# Machine-learning estimates for possibly hypothetical materials

| Formula | Symmetry | System | Theory | Surface formation energy [J/m2] |
|---|---|---|---|---|
| MgAl2GeP4 | Pmn21 | (010) surface | ML-r2SCAN+rVV10 | 0.90 |